Estimated by a model fitted to DFT

monoclinic HfO2, Be_i interstitial beside lutetium replacing a hafnium atom / estimated HSE06 / pair binding energy for a Fermi level at mid-gap: 0.67 eV
4H-SiC (P63mc), La on Si's site next to vanadium (V, which isn't a vacancy) on Si's site / ML-HSE / binding energy (isolated defects minus complex) for (La_Si-vanadium_Si)⁺¹ from La_Si⁰ + vanadium_Si⁺¹: 0.67 eV